Estimates for ideal, clean interfaces

Q: What does ML-r²SCAN+rVV10 give for P2/c MgWO4(010) on Pnma SrY2O4(001)?
A: The work of separation per unit area is 1.2 J/m².

Q: What does ML-r²SCAN+rVV10 give for V(110) on SiO2(0001) (quartz structure) (remark: this method failed a lab check: a work of adhesion's change between two substrates)?
A: The interface separation energy is 0.3 J/m².

Task: estimate the ML-r²SCAN+rVV10 result for Fm-3m ThN(100) on Fddd TiGe2(001).
Answer: work of separation per unit area 2.1 J/m²

Q: What does ML-r²SCAN+rVV10 give for Pnma CaTiO3(010) on R-3m Bi2Te3(0001)?
A: The work of separation per unit area is 0.4 J/m².

Task: estimate the ML-r²SCAN+rVV10 result for cubic Mo3Si (100) deposited on tetragonal ZnP2 (001) (remark: this method failed a lab check: work of separation).
Answer: work of separation per unit area 2.8 J/m²

Q: What does ML-r²SCAN+rVV10 give for Pnma NiGe(101) on R-3m MgAl2Se4(0001) (remark: this method failed a lab check: work of separation)?
A: The work of separation per unit area is 0.3 J/m².

Q: What does ML-r²SCAN+rVV10 give for Fm-3m Au(111) on I4/mmm WSi2(001)?
A: The work of separation per unit area is 2.5 J/m².

Q: What does ML-r²SCAN+rVV10 give for a Pt3Sn (111)/olivine-structured BeAl2O4 (101) stack (remark: this method failed a lab check: a work of adhesion's change between two substrates)?
A: The interface separation energy is 1.3 J/m².

Q: What does ML-r²SCAN+rVV10 give for P63/mcm Zr5Si3(10-10) on P4/mmm TiAl(101)?
A: The work of separation per unit area is 3.4 J/m².

Q: What does ML-r²SCAN+rVV10 give for hexagonal Mg (10-10) deposited on cubic YSb (100)?
A: The work of separation per unit area is 1 J/m².

Task: estimate the ML-r²SCAN+rVV10 result for orthorhombic Ag2SiO3 (010) deposited on orthorhombic GdScO3 (100).
Answer: work of separation per unit area 1.5 J/m²

Q: What does ML-r²SCAN+rVV10 give for R-3m Ba3As2O8(01-12) on F-43m SiGe(110)?
A: The work of separation per unit area is 1 J/m².

Task: estimate the ML-r²SCAN+rVV10 result for monoclinic Pd5B2 (201) deposited on orthorhombic CaAg (010).
Answer: work of separation per unit area 2.5 J/m²

Q: What does ML-r²SCAN+rVV10 give for Pnma TiSi(001) on Fm-3m K2SnCl6(110) (remark: this method failed a lab check: work of separation)?
A: The work of separation per unit area is 0.9 J/m².

Q: What does ML-r²SCAN+rVV10 give for orthorhombic NiGe (001) deposited on cubic BaO (100) (remark: this method failed a lab check: work of separation)?
A: The work of separation per unit area is 1 J/m².

Q: What does ML-r²SCAN+rVV10 give for tetragonal SrNb4O6 (001) deposited on trigonal SrZn2As2 (0001) (remark: this method failed a lab check: work of separation)?
A: The work of separation per unit area is 1 J/m².

Task: estimate the ML-r²SCAN+rVV10 result for trigonal Ag2F (10-10) deposited on CsCl-type HoRh (111).
Answer: work of separation per unit area 3.1 J/m²

Task: estimate the ML-r²SCAN+rVV10 result for cubic PrH2 (110) deposited on orthorhombic perovskite NdRhO3 (100) (remark: this method failed a lab check: work of separation).
Answer: work of separation per unit area 3.2 J/m²

Task: estimate the ML-r²SCAN+rVV10 result for orthorhombic TiSi (110) deposited on monoclinic Ni3Sn4 (20-1).
Answer: work of separation per unit area 2.6 J/m²

Task: estimate the ML-r²SCAN+rVV10 result for rhombohedral HgIn (10-14) deposited on fcc Cu (110).
Answer: work of separation per unit area 2.2 J/m²

Q: What does ML-r²SCAN+rVV10 give for Fm-3m Ir(111) on P4/nmm CuMnAs(001)?
A: The work of separation per unit area is 4.4 J/m².

Q: What does ML-r²SCAN+rVV10 give for a Co (0001)/rock salt-structured NbC (001) stack (remark: this method has passed no lab check, and failed one on pairs that react)?
A: The interface separation energy is 3.1 J/m².

Q: What does ML-r²SCAN+rVV10 give for fcc Cu (100) deposited on tetragonal TmOI (001) (remark: this method failed a lab check: work of separation)?
A: The work of separation per unit area is 0.6 J/m².

Q: What does ML-r²SCAN+rVV10 give for cubic BaTe (100) deposited on SiO2 (100) [P41212]?
A: The work of separation per unit area is 1.7 J/m².